Surrogate-model predictions

{"formula": "monoclinic HfO2", "sg": "P21/c", "case": "Sc on Hf's site next to Si on Hf's site", "xc": "surrogate HSE06", "remark": "shallow levels aren't counted", "(2−/−) charge transition level above the VBM [eV]": 4.89}
{"formula": "h-BN", "case": "Fe–vacancy complex (Fe_B–V_N)", "xc": "ML-estimated HSE06", "complex binding energy ((Fe_B-V_N)²⁻ formed from Fe_B⁻ + V_N⁻, energy released on pairing) [eV]": 3.01}